# Learned estimates of DFT results for known or invented materials

hexagonal F6 Rb2 Th1 (P-62m), temperature: 300 K by ML-r2SCAN → k_L (no isotope scattering) 1.79 W/m-K